Estimated by a model fitted to DFT

monoclinic HfO2, Fe on Hf's site next to interstitial F
functional: ML-HSE06
reaction energy gain for Fe_Hf(-1) + F_i(-1) → Fe_Hf–F_i(-2): -0.05 eV

SiC, P interstitial in the 0 charge state, 4H
functional: ML-estimated r2SCAN
diffusion barrier: 1.45 eV